A fitted model's guesses for known or invented materials (not calculations).

Within ML-r²SCAN with HSE06 band edges, Zr at the Dy position in Dy2ZnS4 (Pnma, #62) (remark: further charges may be stable; 4f levels left out) is found to have an ε(0/−) − Ev of 3.18 eV.
Within ML-r²SCAN+rVV10 with HSE06 band edges, Cr at the Se position in Ba2Sc2Se5 (P-3m1, #164) (remark: further charges may be stable) is found to have an ε(+/0) − Ev of 0.98 eV.
Within ML-r2SCAN meta-GGA, La3AuZn3 (Imm2, #44) is found to have a predicted band gap of 0.00 eV.
Within ML-HSE06 + SOC, the In0.5Ga0.5As0.9375Sb0.0625/Hg0.125Mg0.875S0.3125Se0.6875 heterojunction, strained to InP (001) (remark: this method failed a lab check) is found to have a valence band offset (In0.5Ga0.5As0.9375Sb0.0625 relative to Hg0.125Mg0.875S0.3125Se0.6875) of 1.62 eV.
Mg4InBi(110) (P4/mmm, #123) was studied in ML-r2SCAN meta-GGA, where its work function φ equals 3.61 eV.
Within an ML model of a dielectric-dependent hybrid + SOC, the NaSbO3/PbZr0.5Sn0.5O3 heterojunction, strained to Ba0.5Sr0.5Zr0.75Ti0.25O3 (001) (remark: this method failed a lab check) is found to have a conduction band offset (PbZr0.5Sn0.5O3 relative to NaSbO3) of 1.93 eV.
Sr2RhAuN (P4/mmm, #123) was studied in ML-r2SCAN meta-GGA, where its bulk resistivity at room temperature equals 13.2 μΩ-cm.
Li at the Ga position in ordered AgGaSe0.5S1.5 (C2, #5) was studied in an ML model of the study of a defect (r²SCAN, against HSE06's band edges) (remark: further charges may be stable), where its defect formation energy (DFE) with EF at the center of the band gap, under defect-favoring growth conditions equals 1.20 eV.
Ca3Co2Cu3Ni2 (P3m1) was studied in ML-r2SCAN meta-GGA, where its predicted band gap equals 0.00 eV.
Within ML-r²SCAN+rVV10 with HSE06 band edges, Co(0001) on a X2 oxyorthosilicate-type Y2SiO5(−111) substrate is found to have a ΦBn of 2.95 eV.
Within ML-r2SCAN meta-GGA, RhO2 on SiGe(110) is found to have an interface energy of -5.58 J/m^2.
Zn2CuMoAsPt4(001) (P312, #149) was studied in ML-DFT (PBEsol), where its γ_surf equals 1.14 J/m^2.
A neutral O vacancy in CaCu5Gd12O24 (I-4) (O-rich) was studied in ML-r2SCAN meta-GGA, where its formation energy equals 3.03 eV.
Sr3MoO6(110) (C2/m, #12) (from the bulk band edges) was studied in ML-HSE06 hybrid DFT, where its ionization potential equals 4.75 eV.
Within ML-HSE06 hybrid DFT, Cd3FeBiO6 (R3m) is found to have a high-frequency dielectric constant of 4.95.
Ni at the Mo position in ordered MoSe0.5S1.5 (P3m1, #156) was studied in ML-HSE06 hybrid DFT (remark: further charges may be stable), where its ε(0/−) − Ev equals 0.68 eV.